{"formula": "Re-Ir compound Re₇Ir", "sg": "P-3m1", "xc": "ML-r²SCAN", "plasma energy ħω_p [eV]": 6.61}